All values below are estimates from a machine-learned model of what the named method would give, not calculations or measurements. Some random noise has been added.

We report the ML-r2SCAN relaxed work of separation for In (101) on Nb-terminated Nb₂AlC (0001) (211 MAX type) with 12.0 hydrogen atoms per square nanometre trapped beneath the film (remark: not checked against measurements) as 0.3 J m-2.
If you need the relaxed separation energy per unit area for the Ga (010)/WSi₂ (001) (molybdenum disilicide type) junction incorporating fluorine at a dose of 4.3e14 cm^-2 (remark: this method has passed no lab check, and failed one on pairs that react), ML-r2SCAN+rVV10 gives about 1.1 J m-2.
ML-r2SCAN | the Mo (110)/ZrO₂ (001) (tetragonal zirconia structure) interface after the addition of a sheet density of 3.3e14 fluorine atoms per cm² (remark: not checked against measurements) | relaxed work of adhesion | 1.83 J m-2
The value we adopt for the ML-r2SCAN relaxed interfacial work of separation of an overlayer of Pd (111) on MoO₂ (1̄01) (tugarinovite type) with an amount of fluorine equivalent to 0.38 ML at the buried interface (remark: not checked against measurements) is about 0.7 J m-2.
In the ML-r2SCAN description of the Sn (100)/ZrN (001) (rock salt type) interface after the addition of 8.6e14 atoms/cm² of hydrogen (remark: not checked against measurements), the relaxed separation energy per unit area is 0.7 J m-2.
Question: For the Bi (0001)-on-Ta₂Si (101) (CuAl2 type) interface carrying 10.6 atoms of hydrogen per square nanometre (remark: this method has passed no lab check, and failed one on pairs that react), what is the work of separation (relaxed, with the impurity staying on whichever surface gives the lower energy) in ML-r2SCAN+rVV10? Answer: 1.0 J m-2.
The entry for an interface holding an amount of hydrogen equivalent to 2/3 ML between NiAl (110) and WB (110) (α-MoB type) (remark: this method has passed no lab check, and failed one on pairs that react) records the ML-r2SCAN+rVV10 work of adhesion (energy per area to part the interface into relaxed surfaces, leaving the impurity where the energy is lower) as 1.8 J m-2.
In the case of the Sb (0001)/TaN-terminated Ta₂N (1̄21̄1) (ε-Fe2N type) junction incorporating 6.9e14 atoms/cm² of fluorine (remark: this method has passed no lab check, and failed one on pairs that react), the relaxed separation energy per unit area from ML-r2SCAN+rVV10 is about 0.5 J m-2.
At the ML-r2SCAN+rVV10 level, the interfacial work of separation (both surfaces relaxed, impurity retained by the one that binds it more strongly) for the interface between Ga (010) and MgF₂ (100) (rutile type) containing fluorine at a dose of 1.3e15 cm^-2 (remark: this method failed a lab check: a work of adhesion's change between two substrates) is 0.7 J m-2.
What does ML-r2SCAN give for the interfacial work of separation of a layer of V (110) on a substrate of TiO₂ (100) (rutile structure) with 8.6 aluminum atoms per square nanometre sandwiched between them (remark: not checked against measurements)? 1.8 J m-2.
Checked the ML-r2SCAN+rVV10 interfacial work of separation for CuAu (101) on WSi₂ (101) (molybdenum disilicide type) with sulfur at 1/3 monolayer coverage trapped beneath the film (remark: this method has passed no lab check, and failed one on pairs that react) and got about 1.23 J m-2.
System: Ag (111)/Al-terminated Ti₂AlC (0001) (211 MAX type) with 12.4 atoms/nm² of sulfur between film and substrate (remark: this method has passed no lab check, and failed one on pairs that react); functional: ML-r2SCAN+rVV10; relaxed separation work: 1.1 J m-2.
Our ML-r2SCAN+rVV10 estimate of the relaxed film-substrate work of separation for the Rh (001)/HfO₂ (101) (tetragonal zirconia structure) interface after the addition of hydrogen at 0.40 monolayer coverage (remark: this method failed a lab check: a work of adhesion's change between two substrates) is 1.2 J m-2.
Applied to TiAl (101)/HfO₂ (1̄11) (baddeleyite structure) with boron at a dose of 9.9e14 cm^-2 between film and substrate (remark: not checked against measurements), ML-r2SCAN gives the relaxed interfacial work of separation as 1.01 J m-2.
In this work, the relaxed separation work (lower of the values for leaving the impurity on the film or on the substrate) for TaN (110) (rock salt structure) coated with Cu (001), with a sheet density of 8.6e14 chlorine atoms per cm² at the boundary (remark: not checked against measurements) at the ML-r2SCAN level is 0.6 J m-2.
